Estimates for ideal, clean interfaces

Calculations on hexagonal Hf(10-10) on top of monoclinic Nb6C5(11-1) with ML-estimated r2SCAN+rVV10 yield a work of separation of 5.61 J/m².
Calculations on Zn(0001) on BaWO4(101) (scheelite structure) with ML-estimated r2SCAN+rVV10 (remark: this method failed a lab check: a work of adhesion's change between two substrates) yield a work of separation of 0.36 J/m².
With ML-estimated r2SCAN+rVV10, we obtain for Pm-3m LaCd(111) on Pm-3m PaIr3(111) a work of separation of 3.5 J/m².
Calculations on cubic NiMnSb(100) on top of perovskite Ti3AlC(111) with ML-estimated r2SCAN+rVV10 yield a work of separation of 3.6 J/m².
With ML-estimated r2SCAN+rVV10, we obtain for pyrite-type RuSe2(100) on top of cubic ZnGa2O4(100) a work of separation of 1.66 J/m².
Calculations on bcc K(110) on top of cubic Sr3SnO(100) with ML-estimated r2SCAN+rVV10 yield a work of separation of 0.62 J/m².
Calculations on Pm-3m Sc3InN(100) on P213 CoSi(110) with ML-estimated r2SCAN+rVV10 yield a work of separation of 3.17 J/m².
Calculations on A-type Nd2O3(0001) on top of hexagonal ZnS(0001)B with ML-estimated r2SCAN+rVV10 yield a work of separation of 0.95 J/m².